Estimates, from a fitted model

For each compound: ML-estimated mean atomic volume [Å^3]; ML-estimated Debye temperature [K]; ML-estimated Young's modulus [GPa]; ML-estimated room-temperature thermal conductivity [W m⁻¹ K⁻¹]
HfMgTi: 20.7, 297, 110, 18.9
CsMnO3S3P3: 21.5, 225, 34, 1.46
PrBP4O12: 12.97, 455, 90, 2.71
RbRe12I25: 34.6, 107, 23, 1.15
P21/c Gd2AuO3F3: 13.70, 312, 120, 2.03
La10Er9Se27: 26.5, 229, 76, 1.10
Mn3BaH6O10: 9.77, 405, 90, 1.82
TlB2H5S: 13.32, 187, 17, 1.44
HSc(GeO3)2: 11.87, 483, 120, 5.1
Ta2H6Bi2Se2F8O: 15.28, 171, 26, 1.08
Cs2Ti0.05Sn0.95Br6: 35.6, 114, 14, 0.52
H4Sr2SeSO: 16.81, 246, 39, 1.60
rhombohedral CsYbO2 (R-3m): 17.99, 276, 100, 2.50
GdAg5: 19.56, 204, 78, 35.6
F-43m NiInAs: 17.22, 252, 100, 24.6
ScF5: 14.24, 300, 32, 2.58